an ML model of a dielectric-dependent hybrid with spin–orbit coupling predicts that the interface of PbTiO3 with BaHfxSn1−xO3 (x = 0.75) on a (001) PbSn0.5Ti0.5O3 substrate (remark: this method failed a lab check) has a hole barrier from the first layer into the second of 1.45 eV.